NiAgMg4 in C2/m was studied in ML-DFT (r2SCAN), where its B0 equals 65 GPa.
Within ML-DFT (r2SCAN), Zn3Zr2Cu4 in P-3m1 is found to have a B0 of 128 GPa.
TlAg2GaS4 in I-4 was studied in ML-DFT (r2SCAN), where its B0 equals 60 GPa.
Within ML-DFT (r2SCAN), Ir7Zn9 in I4/mmm is found to have a B0 of 206 GPa.
La2Zr2SnTe3 in Cmcm was studied in ML-DFT (r2SCAN), where its B0 equals 71 GPa.
Within ML-DFT (r2SCAN), BaTcO3 in R3c is found to have a B0 of 149 GPa.
Within ML-DFT (PBEsol), K2SnSe2S in R-3m is found to have a B0 of 30.7 GPa.
Gd2MnGe2O7 in P1 was studied in ML-r2SCAN+U, where its B0 equals 102 GPa.
SrCdSb3NbPd8O28 in P1 was studied in ML-DFT (r2SCAN), where its B0 equals 107 GPa.
Sr2La4Bi3O4Sn in P4/mmm was studied in ML-DFT (r2SCAN), where its B0 equals 58 GPa.
LiMnS2 in Pnnm was studied in ML-DFT (r2SCAN), where its B0 equals 53 GPa.
Within ML-DFT (r2SCAN), UCr2Si2 in I4/mmm is found to have a B0 of 102 GPa.
Within ML-DFT (PBEsol), Ho2BeGeSiB in P6_3mc is found to have a B0 of 113 GPa.
Y2RhPdGa4 in Amm2 was studied in ML-DFT (r2SCAN), where its B0 equals 105 GPa.
SrBi2O4 in C2/m was studied in ML-r2SCAN+U, where its B0 equals 29.7 GPa.
Cs3Rb3Ba4Ta2O12 in F222 was studied in ML-r2SCAN+rVV10, where its B0 equals 53 GPa.